Output of a DFT surrogate for possibly hypothetical materials (not simulated directly):

Calculations on fcc Ni(111)/hexagonal AlN(10-10) with ML-r2SCAN+rVV10 (remark: this method failed a lab check) yield a work per unit area to separate the interface into two free surfaces of 2.52 J m-2.
With ML-DFT (r2SCAN), we obtain for Ca8NiAu2 in C2/m a free-carrier plasma frequency of 2.66 eV.
Calculations on the Ga0.375In0.625As/Ga0.75Al0.25As heterojunction, coherently strained to (001)-oriented GaAs with ML-HSE06+SOC (remark: this method failed a lab check) yield an electron barrier from the first layer into the second layer of 0.66 eV.
Calculations on Mg7SeI6O3 in C2/c with ML-r2SCAN+rVV10 yield a conduction-band effective mass of 0.35 m_e.
Calculations on NiCu4Zn in C2 with ML-DFT (r2SCAN) yield a ΔEf of -0.04 eV atom⁻¹.
Calculations on a (001)-oriented surface of CaFeO(VO4) in P-1 with ML-r2SCAN+U yield an ionization energy of 6.50 eV.
Calculations on a (001)-oriented surface of BeCdZn2O4 in I-42m (from the bulk band edges) with ML-DFT (r2SCAN) yield an ionization energy of 5.41 eV.
Calculations on Zr2TiO6 in I41/amd with ML-DFT (r2SCAN) yield a hole effective mass mh* of 2.07 m_e.
With ML-r2SCAN+rVV10 with HSE06 band edges, we obtain for Ga(010) on top of LiYF4(112) an n-SBH of 4.12 eV.
Calculations on Sr3Ti3SiGe3O17 in P3 with ML-r2SCAN+rVV10 yield a compression modulus of 112 GPa.
Calculations on Hf5Ga2Ge in I4/mcm with ML-DFT (r2SCAN) yield a shear modulus μ of 71 GPa.
With ML-DFT (r2SCAN), we obtain for La8AgAl7S24 in P1 a shear modulus μ of 26.9 GPa.